Wherever a method is named below, the value is a machine-learned estimate of what it would give, not a calculation or measurement. Some random noise has been added.

Here the complex binding energy (positive if bound) for neutral defects for Y on Zr's site next to interstitial Fe in monoclinic ZrO2 (P21/c) is given by ML-HSE06 hybrid DFT as 4.9 eV.
Next is an interstitial Cu atom paired with N replacing O in ferroelectric orthorhombic hafnia, where ML-HSE06 hybrid DFT puts the binding energy (energy released on pairing) for neutral defects at 4.2 eV.
The predicted binding energy of the complex (isolated defects minus complex) for neutral defects for a hydrogen–silver defect pair (H_O–Ag_Mg) in MgO, using ML-HSE06 hybrid DFT, is 2.3 eV.
Result for niobium at an interstitial site paired with titanium at an interstitial site in monoclinic zirconia, ML-HSE06 hybrid DFT level, binding energy (positive if they attract) (between neutral defects): about 0.2 eV.
What does ML-HSE06 hybrid DFT give for the complex binding energy (> 0 is attractive) for neutral pair from neutral constituents of O incorporated on the S sublattice adjacent to Nb in an interstitial position in 2H-S2W? 0.4 eV.
Q: What is the ML-HSE06 hybrid DFT pair binding energy (neutral pair from neutral constituents, energy cost of separating the pair) for Al in an interstitial position complexed with a S-for-P substitution (Al_i–S_P) in InP? A: about 0.11 eV.
For the binding energy (positive if they attract) (between neutral defects) for Cu on Ga's site next to interstitial Ta in zinc-blende GaP (F-43m), the ML-HSE06 hybrid DFT value is 2.7 eV.
The complex binding energy (> 0 is attractive) for neutral pair from neutral constituents for Be replacing Ti next to a native Ti interstitial in antiferrodistortive SrTiO$_{3}$, according to ML-HSE06 hybrid DFT, is about 7.37 eV.
Evaluating the binding energy (positive if they attract) (between neutral defects) for the Cr–Fe complex (Cr_Si–Feᵢ) in 3C-carborundum (No. 216) with ML-HSE06 hybrid DFT gives 3.4 eV.
Based on ML-HSE06 hybrid DFT, the binding energy E_b (neutral pair from neutral constituents, positive means attraction) for As on Sb's site next to Ru on Ga's site in zinc-blende GaSb (F-43m) is estimated at 0.5 eV.
Within the ML-HSE06 hybrid DFT approximation, the E_bind for neutral pair from neutral constituents (positive = bound) for a vacancy of Si next to interstitial O in HfSiO4 (I41/amd) takes the value 4.2 eV.
